According to ML-r2SCAN+rVV10, a-Si23Te69Se8 (at.%) (remark: a learned potential made the glass) has a formation energy per atom of 0.00 eV atom⁻¹.